According to ML-r²SCAN, a neutral vacancy on the Al sublattice (V$_{Al}$) in AlZn (C2/m, monoclinic) (Al-rich) has a formation energy of 0.42 eV.